{"compound": "Sr4Mg2SiPSeN", "space_group": "P2_1, #4", "method": "ML-DFT-r2SCAN", "bulk modulus K [GPa]": 48.5}
{"compound": "ZrMoRe2N6", "space_group": "C222_1, #20", "method": "ML-DFT-r2SCAN", "mean κ_lat at 300 K with no phonon–isotope scattering (r2SCAN phonon BTE) [W/m·K]": 32.0}
{"compound": "LaYO3/BiIn0.5Y0.5O3 heterojunction on a (001) PrScO3 substrate", "method": "an ML model of a dielectric-dependent hybrid + spin-orbit coupling", "remark": "this method failed a lab check", "electron barrier from LaYO3 into BiIn0.5Y0.5O3 [eV]": -2.37}
{"compound": "film of Al(111) on MgTiO3(10−14)", "method": "ML-r²SCAN+rVV10", "remark": "this method failed a lab check", "work of separation [J m-2]": 1.00}
{"compound": "Ni3Zr on amorphous HfSiO4", "method": "ML-DFT-r2SCAN", "remark": "a learned potential made the glass; this method failed a lab check", "effective work function of the metal on the dielectric [eV]": 4.16}
{"compound": "AgCu7F12", "space_group": "Im-3, #204", "method": "ML-DFT-r2SCAN", "estimated band gap [eV]": 0.00}
{"compound": "amorphous Zr0.5Si0.44La0.06O1.97", "method": "ML-r²SCAN with HSE06's shift", "remark": "a learned potential made the glass; this method failed a lab check", "estimated optical gap E_opt from Tauc extrapolation [eV]": 5.54}
{"compound": "UTe7O24", "space_group": "R-3, #148", "method": "ML-DFT-HSE06", "estimated band gap [eV]": 3.14}
{"compound": "Al2O3–crystalline CuCa interface, interfacial oxygen 2 nm⁻²", "method": "ML-DFT-r2SCAN", "remark": "a learned potential made the glass; this method failed a lab check", "effective work function of the metal on the dielectric [eV]": 3.26}
{"compound": "Mg25GeSe27", "space_group": "I4mm, #107", "method": "ML-r²SCAN+rVV10", "bulk modulus K [GPa]": 63}
{"compound": "In0.8125Al0.125Ga0.0625As/InAsP (P fraction 0.625) heterojunction on a (001) InP substrate", "method": "ML-HSE06 + spin-orbit coupling", "remark": "this method failed a lab check", "electron barrier from In0.8125Al0.125Ga0.0625As into InAs0.375P0.625 [eV]": 0.11}
{"compound": "In0.125Al0.6875Ga0.1875N/Al0.3125Ga0.6875N on In0.25Al0.125Ga0.625N(0001)", "method": "ML-HSE06 + spin-orbit coupling", "remark": "this method failed a lab check", "electron barrier from In0.125Al0.6875Ga0.1875N into Al0.3125Ga0.6875N [eV]": -0.10}
{"compound": "Ru5OsAl2", "space_group": "Immm, #71", "method": "ML-DFT-r2SCAN", "estimated band gap [eV]": 0.00}
{"compound": "La3Ag12SbO12", "space_group": "R-3", "system": "(0001) surface", "method": "an ML model of the study of adsorption in HSE06+D4 (starting from r²SCAN's structures)", "adsorption energy E_ads of OH calculated using HSE06 with the D4 dispersion correction [eV]": 1.21}
{"compound": "ScTi7Pt8Ge8", "space_group": "Immm, #71", "method": "ML-DFT-r2SCAN", "elastic shear modulus [GPa]": 65}
{"compound": "GdNbO4(110) (C2/c)/BaSnO3(110) (Pm-3m) heterostructure, lattice match 2", "method": "ML-r²SCAN+rVV10 with HSE06 band edges", "remark": "4f levels left out", "hole barrier from GdNbO4 into BaSnO3 [eV]": 0.19}